Estimates, from a fitted model

compound | ML-estimated effective mass [m_e]
HgRh2Se4 is 0.152
LaSeBr is 1.20
Cd3N2 is 0.0484
Zn2Ge is 0.140
Ge0.9Si0.1S2 is 1.08
Be0.5Zn2.5N2 is 0.167
Be2GaInO5 is 0.384
Al2Fe2.9Co0.1Si3 is 2.61
InGaMg2O5 is 0.305
KYSe2 is 0.58
PdS1.7Te0.3 is 0.52
Pb0.99Eu0.01Te is 0.055
Pd3S4 is 0.62
Bi2S4Tl is 0.367
Ag0.03As1.94Te2.88Pd0.06 is 0.136
HgCr2Se3.96S0.04 is 0.149
AlS is 0.69
Cd1.45In0.9Sc0.2Sn0.45O4 is 0.225
Ho2Se3 is 0.56
Ge0.85Sn0.15 is 0.058
SnC is 0.186
CuErSe2 is 0.70
ErBrO is 0.72
Pb0.73Sn0.27Se [Fm-3m] is 0.0487
Ge12H2S25 is 0.96
Cr0.2Te3Sb1.8 is 0.289
Li2MgIn2Se5 is 0.236
Cd1.45In1.1Ge0.036Sn0.414O4 is 0.198
K2Mo2Se5S is 2.26
CdSnSb2 is 0.0188
TlYTe2 is 0.62